Surrogate-model predictions

Formula  Theory  Remark  Result
TaB₂(101̄1)/MoC(101̄0) interface  ML-predicted r²SCAN+rVV10  -  interface separation energy 3.82 J/m2
Pm-3m TmAu(110) on R-3c Zr3O(0001)  ML-predicted r²SCAN+rVV10  -  interface separation energy 2.96 J/m2
Nb(110) on MgWO4(−111) (wolframite structure)  ML-predicted r²SCAN+rVV10  this method failed a lab check: a work of adhesion's change between two substrates  work of interfacial separation per unit area 2.12 J/m2
Fm-3m TiN(100) on F-43m AlP(100)  ML-predicted r²SCAN+rVV10  this method failed a lab check: work of separation  interface separation energy 1.25 J/m2